The numbers that follow are not calculations or measurements: all are machine-learned estimates of what the specified method would give. Some random noise has been added.

Here the separation energy per unit area (after relaxation, impurity kept on the side that minimizes the energy) for the Au(001)/rutile-type IrO$_{2}$(101) boundary decorated with 0.42 ML of O (remark: not checked against measurements) is given by ML-predicted r2SCAN as about 1.16 J m-2.
For the E$_{bind}$ (neutral defects, energy released on pairing) for the Mg$_{\mathrm{Ge}}$-Te$_{\mathrm{Ge}}$ complex in diamond-cubic germanium, the ML-predicted HSE06 value is 2.8 eV.
Method: ML-predicted r2SCAN; property: segregation energy; structure: one B atom in place of a host Si atom sitting between the PdCu$_{3}$ film and the Si(111) surface (remark: an idealized interface); value: -0.9 eV.
Checked the ML-predicted r2SCAN segregation energy per atom (most stable interface position minus a position inside the semiconductor) for an extra Mo atom between lattice sites at the interface that Si(001) forms with PdGe (remark: an idealized interface) and got about -2.02 eV.
We report the ML-predicted r2SCAN segregation energy for an interface between Zr$_{2}$Si and Si(111) containing one H atom in an interstitial position (remark: an idealized interface) as -1.9 eV.
System: a B-for-Ge substitution adjacent to a Ru-for-Si substitution in zinc-blende Si₀.₅Ge₀.₅ (F4̄3m, #216, alloy in an ordered configuration); functional: ML-predicted HSE06; Eb (positive means attraction) for neutral defects: 0.14 eV.
In the ML-predicted r2SCAN description of interstitial Hf at the interface that Si(001) forms with Pt (remark: an idealized interface), the best-site segregation energy (interface minus semiconductor interior) is -4.6 eV.
The table lists the ML-predicted r2SCAN dopant segregation energy for the H_i defect where Ta$_{2}$B meets Si(111) (remark: an idealized interface) as -1.09 eV.
The film-substrate work of separation (including relaxation, with the impurity remaining on the surface where it is more stable) that ML-predicted r2SCAN+rVV10 assigns to an interface holding 4.0 atoms of B per square nanometre between Au(111) and TiSi$_{2}$(010) (C49 type) (remark: this method has passed no lab check, and failed one on pairs that react) is about 2.2 J m-2.
Question: For a complex of O on the Si site and O on the Si site in zinc blende SiGe (F-43m, No. 216, alloy with ordered site occupancy), what is the complex binding energy (positive = bound) for neutral defects in ML-predicted HSE06? Answer: about 1.1 eV.
The complex binding energy for neutral pair from neutral constituents (positive = bound) for the tantalum–yttrium complex (Ta(i)–Y(Si)) in 4H-SiC, according to ML-predicted HSE06, is 3.1 eV.
Property: interfacial work of separation; system: fluorite-type CaF$_{2}$(111) covered first with Al impurities at 3.9e14 cm⁻² and then with Rh(001) (remark: not checked against measurements); ML-predicted r2SCAN value: 0.5 J m-2.
For the Pt(111)/fluorite-type PbF$_{2}$(111) stack with an amount of Mg equivalent to 0.33 ML between the layers (remark: this method failed a lab check: a work of adhesion's change between two substrates), ML-predicted r2SCAN+rVV10 gives the work of adhesion (energy per area to part the interface into relaxed surfaces, leaving the impurity where the energy is lower) as about 2.3 J m-2.
For reference, the ML-predicted HSE06 binding energy (positive if they attract) (between neutral defects) for a pair made of a substitutional N atom and a substitutional Sb atom in diamond-cubic Ge is 1.1 eV.
Within ML-predicted r2SCAN+rVV10, the work of separation after relaxation for K(110)/Ta-terminated TaN(0001) (tungsten carbide type) with an amount of O equivalent to 2.17 ML between film and substrate (remark: this method has passed no lab check, and failed one on pairs that react) comes to 1.3 J m-2.
Within the ML-predicted r2SCAN approximation, the interfacial work of separation for the Cu(111)/bixbyite-type Y$_{2}$O$_{3}$(110) boundary decorated with 1/4 ML of C (remark: not checked against measurements) takes the value 0.8 J m-2.
